Estimates for ideal, clean interfaces

## palladium(111) (Fm-3m)/vanadium dihydride (110) (Fm-3m) interface
ML-predicted r2SCAN+rVV10 results
interface separation energy: 3.75 J m⁻²

## zirconium dodecaboride (110) (Fm-3m)/Cu3Au(110) (Pm-3m) interface
ML-predicted r2SCAN+rVV10 results
interface separation energy: 3.57 J m⁻²

## Pd7Se4(100) (P21212)/titanium disilicide (010) (Cmcm) interface
ML-predicted r2SCAN+rVV10 results
interface separation energy: 3.3 J m⁻²

## PdGa(100) (P213)/carbon(100) (Fd-3m) interface
ML-predicted r2SCAN+rVV10 results
remark: this method failed a lab check: work of separation
interface separation energy: 2.58 J m⁻²

## P42/mnm CrO2(110) on I-42d AgGaSe2(101)
ML-predicted r2SCAN+rVV10 results
remark: this method failed a lab check: work of separation
interface separation energy: 1.07 J m⁻²

## pentamolybdenum trisilicide (100) (I4/mcm)/Mo3Ga(100) (Pm-3n) interface
ML-predicted r2SCAN+rVV10 results
interface separation energy: 4.73 J m⁻²

## boron nitride (110) (F-43m)/lead telluride (110) (Fm-3m) interface
ML-predicted r2SCAN+rVV10 results
interface separation energy: 0.45 J m⁻²

## holmium monotelluride (100) (Fm-3m)/platinum diarsenide (100) (Pa-3) interface
ML-predicted r2SCAN+rVV10 results
remark: this method failed a lab check: work of separation
interface separation energy: 1.57 J m⁻²

## ruthenium(10-11) (P63/mmc)/pentatungsten trisilicide (101) (I4/mcm) interface
ML-predicted r2SCAN+rVV10 results
interface separation energy: 5.37 J m⁻²

## barium triselenide (100) (P-421m)/zinc sulfide (10-10) (P63mc) [4H polytype] interface
ML-predicted r2SCAN+rVV10 results
interface separation energy: 0.45 J m⁻²

## iridium oxide (100) (P42/mnm)/BaAg2(011) (Imma) interface
ML-predicted r2SCAN+rVV10 results
interface separation energy: 2.34 J m⁻²

## PdGa(110) (P213)/YAg(110) (Pm-3m) interface
ML-predicted r2SCAN+rVV10 results
interface separation energy: 3.15 J m⁻²

## VRh3(100) (Pm-3m)/cesium(110) (Im-3m) interface
ML-predicted r2SCAN+rVV10 results
interface separation energy: 1.14 J m⁻²

## P63/mmc NiAs(10-10) on Im-3m Li(100)
ML-predicted r2SCAN+rVV10 results
interface separation energy: 2.31 J m⁻²

## tantalum diboride (10-11) (P6/mmm)/Ta2Se(001) (P4/nmm) interface
ML-predicted r2SCAN+rVV10 results
interface separation energy: 0.62 J m⁻²

## Pb(001) on CaTiO3(001) (orthorhombic perovskite structure)
ML-predicted r2SCAN+rVV10 results
remark: this method failed a lab check: a work of adhesion's change between two substrates
work of interfacial separation per unit area: 0.4 J m⁻²

## P63/mmc Ti2GaC(0001) on I4/mmm In(001)
ML-predicted r2SCAN+rVV10 results
interface separation energy: 3.14 J m⁻²

## titanium aluminide (110) (P4/mmm)/nickel diantimonide (110) (Pnnm) interface
ML-predicted r2SCAN+rVV10 results
interface separation energy: 2.92 J m⁻²

## sodium(110) (Im-3m)/YZn(110) (Pm-3m) interface
ML-predicted r2SCAN+rVV10 results
interface separation energy: 0.94 J m⁻²

## BaAgSb(10-10) (P63/mmc)/calcium sulfide (100) (Fm-3m) interface
ML-predicted r2SCAN+rVV10 results
interface separation energy: 0.46 J m⁻²

## barium ditelluride (100) (I4/mcm)/SrMg2Bi2(10-11) (P-3m1) interface
ML-predicted r2SCAN+rVV10 results
interface separation energy: 0.53 J m⁻²

## aluminum(111) (Fm-3m)/trinickel phosphide (101) (I-4) interface
ML-predicted r2SCAN+rVV10 results
interface separation energy: 3.29 J m⁻²

## ruthenium aluminide (100) (Pm-3m)/YGa2(10-11) (P6/mmm) interface
ML-predicted r2SCAN+rVV10 results
interface separation energy: 4.5 J m⁻²

## dititanium nitride (110) (P42/mnm)/V3B4(001) (Immm) interface
ML-predicted r2SCAN+rVV10 results
interface separation energy: 5.2 J m⁻²

## lead selenide (100) (Fm-3m)/BaZrN2(001) (P4/nmm) interface
ML-predicted r2SCAN+rVV10 results
interface separation energy: 0.87 J m⁻²

## strontium(001) on calcium zirconate (001)
ML-predicted r2SCAN+rVV10 results
remark: this method failed a lab check: a work of adhesion's change between two substrates
work of interfacial separation per unit area: 0.77 J m⁻²

## KSmS2(0001) (R-3m)/gallium oxide (0001) (R-3c) interface
ML-predicted r2SCAN+rVV10 results
interface separation energy: 0.62 J m⁻²

## PbTi3O7(001) (P21/m)/sodium yttrium sulfide (0001) (R-3m) interface
ML-predicted r2SCAN+rVV10 results
interface separation energy: 0.9 J m⁻²

## P63/mmc Pt2Si3(0001) on P-6m2 GaSe(0001)
ML-predicted r2SCAN+rVV10 results
remark: this method failed a lab check: work of separation
interface separation energy: 1.06 J m⁻²

## MgPd(111) (Pm-3m)/trivanadium silicide (111) (Pm-3n) interface
ML-predicted r2SCAN+rVV10 results
interface separation energy: 3.57 J m⁻²

## Pd4Se(100) (P-421c)/Zr2InN(0001) (P63/mmc) interface
ML-predicted r2SCAN+rVV10 results
interface separation energy: 4.77 J m⁻²

## neodymium(0001) (P63/mmc)/zirconium disilicide (010) (Cmcm) interface
ML-predicted r2SCAN+rVV10 results
interface separation energy: 3.29 J m⁻²